Crystal & Space group & Case & Functional & Remark & Result \\
\hline
ScZn & Pm-3m, #221 & (110) facet & ML-r²SCAN & - & E_surf 1.4 J m⁻² \\
amorphous Ge0.6Al0.4O1.8 on InGaAs2 & - & - & ML-r²SCAN with hybrid band edges & a learned potential made the glass; this method failed a lab check & electron tunneling barrier 2.1 eV \\
S2MgPt3Ga4 & P-4m2 & - & ML-r²SCAN & - & rigidity modulus 28 GPa \\
Ca5Ag3 on GaAs(001) & - & - & ML-r²SCAN with HSE06 band edges & this method failed a lab check & Schottky barrier height for electrons 0.2 eV \\
Fe2ZnGeTe4 & I-4, #82 & Fe_Zn & ML-r²SCAN+rVV10 with HSE06 band edges & further charges may be stable & acceptor ionization energy (0/-1) 0.9 eV \\
Cu2CdSiSeS3 & Cm, #8 & In_Cd & ML-DD-RSH-CAM & further charges may be stable & (+1/0) thermodynamic transition level above the valence band edge 2.1 eV \\
monolayer MoSi2N4 on Nb(110) & - & - & ML-r²SCAN+rVV10 & - & ideal work of separation (unrelaxed) 0.5 J m⁻² \\
AlAs0.5Sb0.5/InP heterojunction, pseudomorphic on InP(110) & - & - & ML-HSE06 with spin–orbit coupling & this method failed a lab check & valence band offset Ev(AlAs0.5Sb0.5) − Ev(InP) 0.4 eV \\
CaCe2N3 & C2/m, #12 & - & ML-r²SCAN & - & bulk modulus B0 129 GPa \\
Ba2(PO4)F & Pbcm & - & ML-r²SCAN+rVV10 & - & predicted bandgap energy 5.8 eV \\
In0.875Al0.125As/In0.625Al0.125Ga0.25P heterojunction, pseudomorphic on Al0.375Ga0.625Sb(001) & - & - & ML-HSE06 with spin–orbit coupling & this method failed a lab check & valence band offset Ev(In0.875Al0.125As) − Ev(In0.625Al0.125Ga0.25P) 0.1 eV \\
Cs2Ba2O3 & I-4 & Ba vacancy, in the growth that favours it most & ML-r²SCAN with HSE06 band edges & further charges may be stable & energy of defect formation with the Fermi level at the gap centre 1.2 eV \\
crystalline Cu3LaC4/a-HfSiO4 interface, with 4.5 O/nm² at the interface & - & - & ML-r²SCAN & a learned potential made the glass & work of separation W_sep without relaxation 1.9 J m⁻² \\
Ba2CaTe3 & P-3m1, #164 & N_Te & ML-HSE & further charges may be stable & (+1/0) thermodynamic transition level above the valence band edge 0.7 eV \\
amorphous Y0.53Si0.36Sr0.11O1.62 & - & - & an ML model of a learned potential & - & mass density 4.2 g/cc \\
amorphous As59Ti41 oxynitride with 5% N & - & - & ML-HSE & a learned potential made the glass & predicted energy gap including band tails 3.7 eV \\